ML-PBEsol gives the Vac_C^{0} defect in Hf3ZrC4 (space group Pm-3m, #221) (C-rich chemical potentials) a ΔE_f of 1.23 eV.

ML-r2SCAN gives the Vac_S^{0} defect in Tl3AsS3 (space group R3m, #160) (S-rich chemical potentials) a ΔE_f of 1.56 eV.

ML-r2SCAN+rVV10 predicts that the Vac_Sn^{0} defect in SnTe3 (space group Cm, #8) (Sn-rich chemical potentials) has a ΔE_f of 0.71 eV.

ML-r2SCAN gives the Vac_B^{0} defect in boron bismuthide (space group P-3m1, #164) (B-rich chemical potentials) a ΔE_f of 1.57 eV.

ML-r2SCAN gives a neutral Pt vacancy in La3PtIn2 (space group Pnma) (Pt-rich) a ΔE_f of 2.61 eV.

ML-r2SCAN gives the Vac_Te^{0} defect in RbNaTe (space group P4/nmm, #129) (Te-rich chemical potentials) a ΔE_f of 4.28 eV.

ML-r2SCAN predicts that the Vac_O^{0} defect in Sc4Cr2O9 (space group P-3c1, #165) (O-rich chemical potentials) has a ΔE_f of 6.10 eV.

ML-r2SCAN gives the Vac_Si^{0} defect in CoSi4 (space group I4/mmm, #139) (Si-rich chemical potentials) a ΔE_f of 1.03 eV.

ML-r2SCAN predicts that a neutral O vacancy in Ba3TaO6 (space group C2/m) (O-rich) has a ΔE_f of -0.43 eV.

ML-r2SCAN gives the Vac_Ni^{0} defect in TiNiC2 (space group Amm2, #38) (Ni-rich chemical potentials) a ΔE_f of 1.42 eV.

ML-r2SCAN predicts that a neutral Mn vacancy in PtCu5Mn2 (space group P-4m2) (Mn-rich) has a ΔE_f of 1.38 eV.

ML-r2SCAN predicts that the Vac_Y^{0} defect in Y2S (space group Pnnm, #58) (Y-rich chemical potentials) has a ΔE_f of 1.69 eV.